README: all listed values are machine-learned estimates of what the stated method would give and should not be cited as calculations or measurements. Some random noise has been added.

The predicted E_bind (energy cost of separating the pair) for neutral defects for S on N's site next to interstitial O in BN (F-43m), using surrogate DFT-HSE06, is 3.4 eV.
Method: surrogate DFT-HSE06; property: binding energy (positive if they attract) (between neutral defects); structure: a complex of an interstitial vanadium atom and Sn substituting for Al in corundum (aluminium oxide); value: 0.4 eV.
If you need the segregation energy (negative when the best interface site is more stable than a site inside the semiconductor) for an interstitial chlorine atom sitting between the Mo3Ga (relaxed from COD 4003990) film and the silicon (110) surface (remark: an idealized interface), surrogate DFT-r2SCAN gives about -3.5 eV.
Based on surrogate DFT-HSE06, the pair binding energy (> 0 is attractive) for neutral defects for a pair made of an yttrium atom occupying a tin lattice site and a palladium interstitial defect in rutile SnO2 (#136) is estimated at about 2.9 eV.
Within the surrogate DFT-r2SCAN approximation, the minimum segregation energy (interface minus semiconductor interior, at the most favourable site) for an extra palladium atom between lattice sites at the interface that silicon (001) forms with Ni3Sb (remark: an idealized interface) takes the value about -1.7 eV.
As for gallium occupying one Si site at the boundary between silicon (001) and a film of a-Ga0.9Al0.1O1.5 (remark: an idealized interface; a learned potential made the glass), the interface segregation energy (referenced to the dopant inside the semiconductor, negative if the best interface site attracts it) with surrogate DFT-r2SCAN comes out at about -0.06 eV.
Entry for the cobalt adatom and vanadium on the Mo sublattice in adjacent positions in the single-layer molybdenum disulfide lattice: surrogate DFT-HSE06 binding energy (neutral pair relative to its separate neutral parts, positive if bound) = 2.05 eV.
With the surrogate DFT-HSE06 functional, the binding energy of the complex for neutral pair from neutral constituents (isolated defects minus complex) for a Te-site vacancy adjacent to a Ga-for-Zn substitution in cubic ZnTe works out to 0.86 eV.
The surrogate DFT-HSE06 number for the attachment energy (one extra neutral interstitial joining a neutral cluster, positive if bound) of Ge containing one fluorine atom in an interstitial position attached to a vacancy with three As on neighbouring lattice sites is about 2.12 eV.
For a system consisting of the defect in diamond cubic silicon (Fd-3m, no. 227) made by adding a single iron interstitial to a vacancy with one Mg on neighbouring lattice sites (remark: all defects neutral), the surrogate DFT-HSE06 interstitial trapping energy is 2.3 eV.
Surrogate DFT-HSE06 | the vacancy–H complex (V_Al–H_i) in rhombohedral perovskite LaAlO3 | E_bind (isolated defects minus complex) for neutral defects | 5.28 eV
Result for the nitrogen interstitial placed at the BeAu-on-silicon (111) interface (remark: an idealized interface), surrogate DFT-r2SCAN level, segregation energy: -1.19 eV.
[surrogate DFT-HSE06] The binding energy of the complex (energy cost of separating the pair) for neutral pair from neutral constituents for the ruthenium–sulfur complex (Ru_Ti–S_i) in anatase titanium(IV) oxide is about 1.1 eV.
What does surrogate DFT-HSE06 give for the pairing energy (neutral pair from neutral constituents, > 0 is attractive) of Ba on Ti's site next to interstitial Cl in rutile TiO2 (P42/mnm)? 1.8 eV.
In the case of the In_Ge–Bi_Ge center in Ge, the binding energy of the complex (energy cost of separating the pair) for neutral defects from surrogate DFT-HSE06 is about 1.12 eV.
Question: For a scandium–iron defect pair (Sc_i–Fe_Si) in 4H-silicon carbide, what is the E_bind (energy cost of separating the pair) for neutral defects in surrogate DFT-HSE06? Answer: 5.2 eV.
At the surrogate DFT-r2SCAN level, the relaxed film-substrate work of separation for the lead (111)-on-aluminum fluoride (01-12) interface carrying a sheet density of 1.2e15 phosphorus atoms per cm² (remark: not checked against measurements) is 0.2 J m-2.
